Approximate values: calculated results with some random noise added.

Next is largely disordered Sc₃Ir/a-Al₂O₃, with 4.5 O/nm² at the interface (remark: a learned potential made the glass), where approximate r2SCAN puts the unrelaxed Wad at about 3.8 J m-2.
If you need the unrelaxed Wad for crystalline NiPt on amorphous Al2O3 (remark: a learned potential made the glass), approximate r2SCAN gives 0.91 J m-2.
What does approximate r2SCAN give for the unrelaxed Wad of MoPt on amorphous HfO2 (remark: a learned potential made the glass)? about 2.29 J m-2.
The unrelaxed Wad that approximate r2SCAN assigns to Ga₃Pt/a-Al₂O₃ (remark: a learned potential made the glass) is 0.9 J m-2.
Going by approximate r²SCAN+rVV10, the work per unit area to rigidly separate the interface for the single-layer GaTe/TaSe₂ interface should be 0.34 J m-2.
This section concerns Ca3Nb on amorphous SiO2 (remark: a learned potential made the glass), whose unrelaxed Wad in approximate r2SCAN is 3.12 J m-2.
At the approximate r2SCAN level, the unrelaxed Wad for crystalline MoV/a-HfO₂, with 4.5 O/nm² at the interface (remark: a learned potential made the glass) is 2.92 J m-2.
